Machine-learning estimates, not calculations

Task: estimate the surrogate HSE result for the (Feᵢ–Sn_C) defect complex in 4H-silicon carbide (P6₃mc).
Answer: binding energy (positive if they attract) (between neutral defects) 0.28 eV

Task: estimate the surrogate HSE result for the (v_P–Zr_In) defect complex in zinc-blende indium phosphide (F4̄3m).
Answer: binding energy (positive if they attract) (Zr_In(+1) + v_P(-1) → Zr_In–v_P(0)) 0.47 eV

Q: What does ML-HSE give for Na on Ga's site next to Si on As's site in zinc-blende GaAs (F-43m)?
A: The binding energy (positive if they attract) (between neutral defects) is 0.64 eV.

Q: What does ML-predicted HSE give for the (Nᵢ–C_N) defect complex in wurtzite gallium nitride (P6₃mc)?
A: The binding energy (positive if they attract) (C_N(-1) + N_i(0) → C_N–N_i(-1)) is 0.4 eV.

Task: estimate the estimated HSE result for a vanadium interstitial complexed with nitrogen-site tellurium in β-silicon nitride (P6₃/m).
Answer: binding energy (positive if they attract) (Te_N(+1) + vanadium_i(+2) → Te_N–vanadium_i(+3)) -0.95 eV

Task: estimate the ML-predicted HSE result for C on S's site next to interstitial O in zinc-blende ZnS (F-43m).
Answer: binding energy (positive if they attract) (C_S(0) + O_i(0) → C_S–O_i(0)) 1.52 eV

Q: What does estimated HSE give for Be on C's site next to interstitial N in C (Fd-3m)?
A: The binding energy (positive if they attract) (Be_C(-1) + N_i(+1) → Be_C–N_i(0)) is 4.56 eV.

Task: estimate the estimated HSE result for the (Sn_Si–Si_Hf) defect complex in zircon-type hafnium silicate.
Answer: binding energy (positive if they attract) (between neutral defects) 0.72 eV

Task: estimate the ML-predicted HSE result for the (v_N–Mg_B) defect complex in h-boron nitride.
Answer: binding energy (positive if they attract) (Mg_B(-1) + v_N(+1) → Mg_B–v_N(0)) 4.5 eV

Q: What does ML-estimated HSE give for the (Ga_Al–Cl_As) defect complex in zinc-blende aluminum arsenide?
A: The binding energy (positive if they attract) (Cl_As(0) + Ga_Al(0) → Cl_As–Ga_Al(0)) is 0.47 eV.

Task: estimate the ML-HSE result for the (Cd_Zr–C_O) defect complex in HfZrO₄ (HZO) (Pc) (an ordered alloy).
Answer: binding energy (positive if they attract) (Fermi level at the host's own trapped hole's level) 1.76 eV

Q: What does surrogate HSE give for Mo on Ga's site next to Mo on Ga's site in beta-Ga2O3 (C2/m)?
A: The binding energy (positive if they attract) (between neutral defects) is 0.19 eV.

Task: estimate the surrogate HSE result for the (W_Al–C_Al) defect complex in sapphire (alumina).
Answer: binding energy (positive if they attract) (C_Al(0) + W_Al(+1) → C_Al–W_Al(+1)) 1.58 eV

Task: estimate the ML-predicted HSE result for the (Coᵢ–Na_Zn) defect complex in wurtzite zinc oxide (P6₃mc).
Answer: binding energy (positive if they attract) (Fermi level at the valence band's top) 1.94 eV

Task: estimate the ML-HSE result for Ge on La's site next to P on O's site in rhombohedral LaAlO3 (R-3c).
Answer: binding energy (positive if they attract) (between neutral defects) 3.33 eV

Q: What does ML-estimated HSE give for F on Ca's site next to In on Ca's site in CaF2 (Fm-3m)?
A: The binding energy (positive if they attract) (F_Ca(-1) + In_Ca(+1) → F_Ca–In_Ca(0)) is 0.74 eV.

Task: estimate the ML-estimated HSE result for the (Nᵢ–Mg_Sn) defect complex in tetragonal rutile tin dioxide.
Answer: binding energy (positive if they attract) (Mg_Sn(-1) + N_i(+2) → Mg_Sn–N_i(+1)) 3.16 eV

Task: estimate the ML-HSE result for the (Cuᵢ–Cuᵢ) defect complex in monoclinic hafnium oxide (P2₁/c).
Answer: binding energy (positive if they attract) (Cu_i(-1) + Cu_i(-1) → Cu_i–Cu_i(-2)) 0.46 eV

Q: What does ML-estimated HSE give for Fe on In's site next to Ni on Ga's site in CuAu-I ordered InGaAs2 (P-4m2) (an ordered alloy)?
A: The binding energy (positive if they attract) (Fermi level at the valence band's top) is 0.13 eV.

Task: estimate the ML-predicted HSE result for the (S_O–Ca_Zr) defect complex in monoclinic zirconia.
Answer: binding energy (positive if they attract) (Fermi level at mid-gap) 0.33 eV

Task: estimate the ML-estimated HSE result for Ag on Si's site next to interstitial Li in diamond cubic Si (Fd-3m).
Answer: binding energy (positive if they attract) (Ag_Si(0) + Li_i(+1) → Ag_Si–Li_i(+1)) 0.42 eV

Q: What does estimated HSE give for the (v_Si–B_Si) defect complex in low quartz (silica)?
A: The binding energy (positive if they attract) (between neutral defects) is 1.58 eV.

Q: What does estimated HSE give for a vanadium interstitial complexed with cadmium-site molybdenum in zinc-blende cadmium telluride (F4̄3m)?
A: The binding energy (positive if they attract) (Mo_Cd(0) + vanadium_i(+1) → Mo_Cd–vanadium_i(+1)) is 0.46 eV.

Q: What does ML-estimated HSE give for the (v_N–Na_Al) defect complex in wurtzite aluminum nitride (P6₃mc)?
A: The binding energy (positive if they attract) (Na_Al(0) + v_N(+2) → Na_Al–v_N(+2)) is 3.15 eV.

Q: What does ML-estimated HSE give for the (Re_W–Ge_W) defect complex in 2H-tungsten diselenide?
A: The binding energy (positive if they attract) (Fermi level at the conduction band's bottom) is 0.37 eV.

Task: estimate the ML-estimated HSE result for Bi on Ge's site next to interstitial Li in diamond-cubic Ge (Fd-3m).
Answer: binding energy (positive if they attract) (Bi_Ge(+1) + Li_i(+1) + 2 e⁻ → Bi_Ge–Li_i(0)) 0.06 eV

Q: What does ML-HSE give for the (N_O–Cl_O) defect complex in bixbyite indium oxide (Ia3̄)?
A: The binding energy (positive if they attract) (Cl_O(+1) + N_O(+4) → Cl_O–N_O(+5)) is -1.47 eV.

Task: estimate the ML-predicted HSE result for the (Moᵢ–Te_S) defect complex in 2H-molybdenum disulfide (P6₃/mmc).
Answer: binding energy (positive if they attract) (Te_S(0) + Mo_i(+2) → Te_S–Mo_i(+2)) 0.01 eV

Task: estimate the surrogate HSE result for F on O's site next to Lu on Sc's site in cubic Sc2O3 (Ia-3).
Answer: binding energy (positive if they attract) (F_O(+1) + Lu_Sc(0) → F_O–Lu_Sc(+1)) 0.04 eV

Task: estimate the ML-estimated HSE result for interstitial Cu next to interstitial Fe in zinc-blende GaSb (F-43m).
Answer: binding energy (positive if they attract) (Fermi level at the conduction band's bottom) 0.2 eV

Q: What does surrogate HSE give for the (Zn_Ga–Si_P) defect complex in zinc-blende gallium phosphide (F4̄3m)?
A: The binding energy (positive if they attract) (Si_P(-1) + Zn_Ga(-1) + h⁺ → Si_P–Zn_Ga(-1)) is 0 eV.

Q: What does ML-HSE give for the (Pd_Ge–Al_Ge) defect complex in zinc-blende SiGe (an ordered alloy)?
A: The binding energy (positive if they attract) (Fermi level at mid-gap) is 0.18 eV.